Cu4Ni3As4 (space group No. 12), (601) facet / ML-r²SCAN / work function φ 4.9 eV